* a-Hf0.54Y0.4La0.06O1.77: ML-r2SCAN+rVV10 (remark: a learned potential made the glass) formation energy -3.77 eV/atom
* a-Nb0.15Ge0.82C0.03 (2.216 g/cm3): ML-r2SCAN+rVV10 (remark: a learned potential made the glass) formation energy 0.22 eV/atom
* amorphous Hf34Ba27Nb19Ta20 oxide: ML-r2SCAN+rVV10 (remark: a learned potential made the glass) formation energy -3.35 eV/atom
* a-As0.22Te0.55Se0.23: ML-r2SCAN+rVV10 (remark: a learned potential made the glass) formation energy 0.08 eV/atom
* (K₂O)₀.₄₇₁(ZnO)₀.₄₁₂(CaO)₀.₁₁₈ glass: ML-r2SCAN+rVV10 (remark: a learned potential made the glass) formation energy -1.71 eV/atom
* amorphous Sb45Se38S17: ML-r2SCAN+rVV10 (remark: a learned potential made the glass) formation energy -0.17 eV/atom
* a-Ti0.51Si0.35Sn0.14O2: ML-r2SCAN+rVV10 (remark: a learned potential made the glass) formation energy -2.95 eV/atom
* a-Te0.81Se0.19: ML-r2SCAN+rVV10 (remark: a learned potential made the glass) formation energy 0.11 eV/atom
* amorphous Sb24As10Se66: ML-r2SCAN+rVV10 (remark: a learned potential made the glass) formation energy -0.09 eV/atom
* amorphous Co84B8Si8: ML-r²SCAN (remark: a learned potential made the glass) formation energy 0.03 eV/atom
* a-Sn0.24Ag0.1Te0.66: ML-r2SCAN+rVV10 (remark: a learned potential made the glass) formation energy -0.01 eV/atom
* amorphous Ti63Zr20Si17 oxide: ML-r2SCAN+rVV10 (remark: a learned potential made the glass) formation energy -3.30 eV/atom
* a-Si0.62Mg0.25Zn0.13O1.62: ML-r2SCAN+rVV10 (remark: a learned potential made the glass) formation energy -2.82 eV/atom
* a-W0.83Al0.17O2.74: ML-r2SCAN+rVV10 (remark: a learned potential made the glass) formation energy -2.34 eV/atom
* a-Al0.61Sr0.27B0.12O1.365: ML-r2SCAN+rVV10 (remark: a learned potential made the glass) formation energy -3.18 eV/atom
* a-Si0.09Se0.43S0.48: ML-r2SCAN+rVV10 (remark: a learned potential made the glass) formation energy -0.07 eV/atom
* amorphous silicon oxynitride (N/(N+O) = 0.57): ML-r2SCAN+rVV10 (remark: a learned potential made the glass) formation energy -1.76 eV/atom
* a-Ba0.59Sn0.27Al0.14O1.34: ML-r2SCAN+rVV10 (remark: a learned potential made the glass) formation energy -2.71 eV/atom
* a-In0.52Al0.26Ga0.22O1.5: ML-r2SCAN+rVV10 (remark: a learned potential made the glass) formation energy -2.19 eV/atom
* Nb0.46Zr0.44B0.1 metallic glass: ML-r²SCAN (remark: a learned potential made the glass) formation energy 0.06 eV/atom
* amorphous bismuth niobium silicon oxynitride (Nb/(Bi+Nb+Si) = 0.41, Si/(Bi+Nb+Si) = 0.17, N/(N+O) = 0.13): ML-r2SCAN+rVV10 (remark: a learned potential made the glass) formation energy -2.20 eV/atom
* a-Sn0.87Ta0.13O2.06: ML-r2SCAN+rVV10 (remark: a learned potential made the glass) formation energy -1.91 eV/atom
* a-Hf0.41N0.55O0.04 (2.909 g/cm3): ML-r2SCAN+rVV10 (remark: a learned potential made the glass) formation energy -1.86 eV/atom
* a-Mg0.52Si0.48O1.48: ML-r2SCAN+rVV10 (remark: a learned potential made the glass) formation energy -3.00 eV/atom